Machine-learning estimates, not calculations

[surrogate HSE06] rhombohedral LaAlO3, Ta_Al-Zr_Al pair (remark: shallow levels aren't counted): position of the +1/0 level above the VBM = 5.26 eV
[ML-estimated HSE06] rutile SnO2, Mo_Sn-Sc_Sn pair (remark: shallow levels aren't counted): energy of the +1/0 transition below the conduction band bottom = 0.29 eV
[estimated HSE06] wurtzite GaN (P63mc), complex of a nitrogen vacancy and interstitial nickel (remark: shallow levels aren't counted): ε(0/-1) referenced to the valence band edge = 3.03 eV
[ML-predicted HSE06] α-quartz SiO2, first-neighbour pair formed by the Cu_i defect and substitutional Na on the Si site: energy released by the reaction Na_Si(-1) + Cu_i(+1) → Na_Si–Cu_i(0) = 3.19 eV